Surrogate-model predictions

Crystal & Functional & Remark & Result \\
\hline
LaCd(111) [Pm-3m] covered by Ti4O5(001) [I4/m] & surrogate r²SCAN+rVV10 & - & work of interfacial separation 1.74 J/m² \\
BaSnO3(100) [Pm-3m] covered by LaSe(100) [Fm-3m] & surrogate r²SCAN+rVV10 & this method failed a lab check: work of separation & work of interfacial separation 3.65 J/m² \\
Pnma NiGe(011) on P63/mmc Li3As(10-11) & surrogate r²SCAN+rVV10 & this method failed a lab check: work of separation & work of interfacial separation 1.32 J/m² \\
SnSe(100) [Pnma] covered by Tl(0001) [P6_3/mmc] & surrogate r²SCAN+rVV10 & this method failed a lab check: work of separation & work of interfacial separation 0.57 J/m² \\
Re(0001) on MoB2(01−12) (rhombohedral MoB2 structure) & surrogate r²SCAN+rVV10 & this method has passed no lab check, and failed one on pairs that react & work of separation (WoS) 4.27 J/m² \\
GaS(0001) [P6_3/mmc] covered by Al(110) [Fm-3m] & surrogate r²SCAN+rVV10 & this method failed a lab check: work of separation & work of interfacial separation 0.31 J/m² \\
I4/mmm ZrAl3(001) on I4/mmm Pt2Si(100) & surrogate r²SCAN+rVV10 & - & work of interfacial separation 3.61 J/m² \\
W2C(101) [Pbcn] covered by Pd(100) [Fm-3m] & surrogate r²SCAN+rVV10 & - & work of interfacial separation 4.57 J/m² \\
ZrGeO4(001) [I4_1/a] covered by Ni2B(110) [I4/mcm] & surrogate r²SCAN+rVV10 & this method failed a lab check: work of separation & work of interfacial separation 1.51 J/m² \\
R-3m Sb(0001) on Pm-3m NdHg(110) & surrogate r²SCAN+rVV10 & - & work of interfacial separation 1.24 J/m² \\
MgBe2N2(0001) [P-3m1] covered by TlInS2(0001) [P6_3/mmc] & surrogate r²SCAN+rVV10 & - & work of interfacial separation 0.22 J/m² \\
PbS(100) [Fm-3m] covered by SrPd2(100) [Fd-3m] & surrogate r²SCAN+rVV10 & this method failed a lab check: work of separation & work of interfacial separation 1.34 J/m² \\
MoTe2(001) [P2_1/m] covered by W(100) [Im-3m] & surrogate r²SCAN+rVV10 & - & work of interfacial separation 2.15 J/m² \\
Fm-3m Ir(100) on Fd-3m TiW(111) [bcc (111)] & surrogate r²SCAN+rVV10 & - & work of interfacial separation 6.47 J/m² \\
Fe(110) bonded to ZrSi2(001) & surrogate r²SCAN+rVV10 & this method has passed no lab check, and failed one on pairs that react & work of separation (WoS) 3.66 J/m² \\
Ti2AlC(0001) [P6_3/mmc] covered by ZrB12(111) [Fm-3m] & surrogate r²SCAN+rVV10 & - & work of interfacial separation 8.28 J/m² \\
ScAlN2(110) [Pmc2_1] [wurtzite (10-10)] covered by W(110) [Pm-3n] & surrogate r²SCAN+rVV10 & this method failed a lab check: work of separation & work of interfacial separation 3.52 J/m² \\
Al(001) bonded to β-silicon nitride-structured Si3N4(0001) & surrogate r²SCAN+rVV10 & this method failed its lab check & work of separation (WoS) 1.62 J/m² \\
LaS(100) [Fm-3m] covered by PtSn(10-10) [P6_3/mmc] & surrogate r²SCAN+rVV10 & - & work of interfacial separation 1.57 J/m² \\
Y3TaO7(010) [C222_1] covered by Ba2ZnBi2(010) [Ibam] & surrogate r²SCAN+rVV10 & - & work of interfacial separation 0.78 J/m² \\
SrCO3(001) [Pnma] covered by RbDyO2(0001) [R-3m] & surrogate r²SCAN+rVV10 & - & work of interfacial separation 0.57 J/m² \\
AlAs(110) [F-43m] covered by TaS3(10-2) [P2_1/m] & surrogate r²SCAN+rVV10 & this method failed a lab check: work of separation & work of interfacial separation 0.3 J/m² \\
Ir2P(110) [Fm-3m] covered by ErMg(100) [Pm-3m] & surrogate r²SCAN+rVV10 & - & work of interfacial separation 4.25 J/m² \\
MgAg(111) [Pm-3m] covered by Zr(10-10) [P6_3/mmc] & surrogate r²SCAN+rVV10 & - & work of interfacial separation 2.61 J/m² \\
PdHg(111) [P4/mmm] covered by V2C(110) [Pbcn] & surrogate r²SCAN+rVV10 & - & work of interfacial separation 3.92 J/m² \\
MgGeP2(110) [I-42d] covered by MoSi2(001) [I4/mmm] & surrogate r²SCAN+rVV10 & this method failed a lab check: work of separation & work of interfacial separation 1.65 J/m² \\
K2Pt(111) [Fm-3m] covered by LaAlO3(110) [Pm-3m] & surrogate r²SCAN+rVV10 & - & work of interfacial separation 0.44 J/m² \\
In2S3(001) [I4_1/amd] covered by ScPd3(100) [Pm-3m] & surrogate r²SCAN+rVV10 & this method failed a lab check: work of separation & work of interfacial separation 1.84 J/m² \\
Fm-3m Cu(100) on I4/mmm Ba2SnO4(001) & surrogate r²SCAN+rVV10 & this method failed a lab check: work of separation & work of interfacial separation 0.75 J/m² \\
GaAs(110) [F-43m] covered by Ta2B(001) [I4/mcm] & surrogate r²SCAN+rVV10 & this method failed a lab check: work of separation & work of interfacial separation 2.84 J/m² \\
Ir(111) on C-ended W2C(110) (ζ-Fe2N structure) & surrogate r²SCAN+rVV10 & this method has passed no lab check, and failed one on pairs that react & work of separation (WoS) 3.84 J/m² \\
PrHg(110) [Pm-3m] covered by LuS(100) [Fm-3m] & surrogate r²SCAN+rVV10 & - & work of interfacial separation 1.35 J/m² \\